# Predictions of a model fitted to DFT for known or invented materials (not calculations)

ML-r2SCAN+U run on La2WO6 (space group P21/c) finished: K_0 = 94 GPa